Machine-learning estimates, not calculations

With surrogate hybrid DFT (HSE06), we obtain for Y on Mg's site next to interstitial K in MgO [Fm-3m] an E_b (isolated defects minus complex) for Y(Mg)^{+1} + K(i)^{+1} -> (Y(Mg)–K(i))^{+2} of -0.44 eV. With estimated hybrid DFT (HSE06), we obtain for a substitutional Au atom complexed with a substitutional Al atom in Si-I an E_b (isolated defects minus complex) for neutral defects of 1.33 eV. Calculations on a Sr substitutional on Ga complexed with a Mo substitutional on Ga in beta-Ga2O3 with ML-estimated hybrid DFT (HSE06) yield an E_b (isolated defects minus complex) for Mo(Ga)^{+1} + Sr(Ga)^{-1} -> (Mo(Ga)–Sr(Ga))^{0} of 0.51 eV. With ML-estimated hybrid DFT (HSE06), we obtain for the K interstitial complexed with an In substitutional on Ge in tetragonal GeO2 an E_b (isolated defects minus complex) for E_F = E_v + E_g/2 of 0.5 eV.